Estimated by a model fitted to DFT

crystal & method & remark & work of separation [J m-2] \\
\hline
Pd(111)/HfGeO4(001) interface & surrogate r2SCAN+rVV10 & this method failed a lab check: a work of adhesion's change between two substrates & 1.08 \\
Cu2MgSiSe4(010) (Pmn21) covered by Ag3PS4(010) (Pmn21) & surrogate r2SCAN+rVV10 & - & 0.66 \\
RuAl(110)/YVO4(100) interface & surrogate r2SCAN+rVV10 & this method failed a lab check: a work of adhesion's change between two substrates & 0.95 \\
Fm-3m Ag(100) on R-3m KSmS2(0001) & surrogate r2SCAN+rVV10 & this method failed a lab check: work of separation & 0.25 \\
K(110)/MoSi2(101) interface & surrogate r2SCAN+rVV10 & this method has passed no lab check, and failed one on pairs that react & 1.19 \\
Pt2Si(112) (I4/mmm) covered by W5Si3(110) (I4/mcm) & surrogate r2SCAN+rVV10 & - & 3.54 \\
Y3Ge4(001) (Cmcm) covered by Ta2C(0001) (P-3m1) & surrogate r2SCAN+rVV10 & - & 3.63 \\
FeAs2(010) (Pnnm) covered by AuI(001) (P42/ncm) & surrogate r2SCAN+rVV10 & - & 0.25 \\
NiSb(10-10) (P63/mmc) covered by ScS(100) (Fm-3m) & surrogate r2SCAN+rVV10 & - & 1 \\
PdSi(111) (Pnma) covered by MgCu2(110) (Fd-3m) & surrogate r2SCAN+rVV10 & - & 2.77 \\
ScSb(100) (Fm-3m) covered by LaSe(100) (Fm-3m) & surrogate r2SCAN+rVV10 & - & 1.4 \\
P-31m Ta2N(10-10) on I4/mcm Mo5Ge3(101) & surrogate r2SCAN+rVV10 & - & 4.5 \\
CrB(021) (Cmcm) covered by TaSb2(10-1) (C2/m) & surrogate r2SCAN+rVV10 & - & 2.83 \\
CdS(100) (F-43m) covered by LaSeF(10-10) (P63/mmc) & surrogate r2SCAN+rVV10 & - & 0.81 \\
Ni(001)/HfSiO4(101) interface & surrogate r2SCAN+rVV10 & this method failed a lab check: a work of adhesion's change between two substrates & 1.52 \\
Pm-3m MgAu(110) on P2/c MgWO4(010) & surrogate r2SCAN+rVV10 & this method failed a lab check: work of separation & 0.73 \\
CaSe(100) (Fm-3m) covered by AuSn(10-11) (P63/mmc) & surrogate r2SCAN+rVV10 & this method failed a lab check: work of separation & 0.73 \\
Ag2GeS3(110) (Cmc21) covered by TiSi2(001) (Cmcm) & surrogate r2SCAN+rVV10 & this method failed a lab check: work of separation & 1.5 \\
P63/m Nb3S4(10-10) on R-3c AlF3(01-12) & surrogate r2SCAN+rVV10 & this method failed a lab check: work of separation & 0.65 \\
BiOF(001) (P4/nmm) covered by InNbO4(110) (P2/c) & surrogate r2SCAN+rVV10 & - & 0.93 \\
AgInS2(110) (I-42d) covered by BaTiO3(11-20) (R3m) & surrogate r2SCAN+rVV10 & - & 1.09 \\
P-6m2 NbN(10-12) on Fm-3m Pt(111) & surrogate r2SCAN+rVV10 & - & 5.19 \\
Au(111) (Fm-3m) covered by Pd3B(001) (Pnma) & surrogate r2SCAN+rVV10 & - & 2.47 \\
Cmcm Al2TiO5(010) on Pm-3m KMgF3(110) & surrogate r2SCAN+rVV10 & - & 1.2 \\
Fd-3m LaPt2(111) on P-6m2 MoC(10-10) & surrogate r2SCAN+rVV10 & - & 3.49 \\
Fm-3m NdTe(100) on I41/amd ZrSiO4(110) & surrogate r2SCAN+rVV10 & this method failed a lab check: work of separation & 0.82 \\
Nb3Pt(110) (Pm-3n) covered by SrTl(110) (Pm-3m) & surrogate r2SCAN+rVV10 & - & 2.54 \\
F-43m CuCl(100) on Fm-3m CaF2(110) & surrogate r2SCAN+rVV10 & - & 0.52 \\
Pm-3n Nb3Sn(110) on P63/mmc Co(10-10) & surrogate r2SCAN+rVV10 & - & 4.19 \\
AlN(10-10) (P63mc) covered by Mo5Si3(100) (I4/mcm) & surrogate r2SCAN+rVV10 & this method failed a lab check: work of separation & 2.55 \\
Ti6O(10-10) (P-31c) covered by MgAg(100) (Pm-3m) & surrogate r2SCAN+rVV10 & - & 2.86 \\
SrTiO3(110) (Pm-3m) covered by LaSn3(110) (Pm-3m) & surrogate r2SCAN+rVV10 & this method failed a lab check: work of separation & 1.21 \\